Estimates for ideal, clean interfaces

potassium chloride (100) (Fm-3m)/lithium iodide (110) (Fm-3m) junction; ML-r²SCAN+rVV10; ideal work of separation 0.22 J m-2
thallium(I) oxide (0001) (R-3m)/Ba5Nb4O15(0001) (P-3m1) junction; ML-r²SCAN+rVV10; ideal work of separation 0.46 J m-2
lead(001) on top of magnesium fluoride (110); ML-r²SCAN+rVV10 (remark: this method failed a lab check: a work of adhesion's change between two substrates); ideal work of separation 0.32 J m-2
ruthenium(0001) (P63/mmc)/strontium oxide (100) (Fm-3m) junction; ML-r²SCAN+rVV10 (remark: this method failed a lab check: work of separation); ideal work of separation 0.9 J m-2
dinickel silicide (001) (Pnma)/hafnium(10-11) (P63/mmc) junction; ML-r²SCAN+rVV10; ideal work of separation 5.22 J m-2
Sr3P4(100) (Fdd2)/beryllium telluride (100) (F-43m) junction; ML-r²SCAN+rVV10; ideal work of separation 1.32 J m-2
Al3Sc(111) on top of lanthanum indate (001); ML-r²SCAN+rVV10 (remark: this method failed a lab check: a work of adhesion's change between two substrates); ideal work of separation 2.16 J m-2
beryllium carbide (111) (Fm-3m)/cadmium sulfide (0001)A (P63mc) junction; ML-r²SCAN+rVV10; ideal work of separation 0.6 J m-2
P63/mmc AlTi4N3(0001) on Fm-3m Rb2Se(110); ML-r²SCAN+rVV10 (remark: this method failed a lab check: work of separation); ideal work of separation 1.03 J m-2
palladium silicide (11-21) (P-62m)/pentatungsten trisilicide (110) (I4/mcm) junction; ML-r²SCAN+rVV10; ideal work of separation 3.65 J m-2
ZrIr3(100) (Pm-3m)/strontium metaniobate (011) (P21/c) junction; ML-r²SCAN+rVV10 (remark: this method failed a lab check: work of separation); ideal work of separation 1.08 J m-2
PtIn2(110) (Fm-3m)/AlInP2(112) (P-4m2) [zincblende (110)] junction; ML-r²SCAN+rVV10 (remark: this method failed a lab check: work of separation); ideal work of separation 1.2 J m-2
P4/nmm HfSiS(001) on I4/mcm Mo2B(101); ML-r²SCAN+rVV10; ideal work of separation 2.29 J m-2
Fm-3m Pd(100) on Fm-3m LaS(100); ML-r²SCAN+rVV10; ideal work of separation 3.05 J m-2
molybdenum(100) (Im-3m)/Ba2ZnSb2(010) (Ibam) junction; ML-r²SCAN+rVV10 (remark: this method failed a lab check: work of separation); ideal work of separation 1.58 J m-2
hafnium dodecaboride (110) (Fm-3m)/actinium dihydride (110) (Fm-3m) junction; ML-r²SCAN+rVV10; ideal work of separation 2.2 J m-2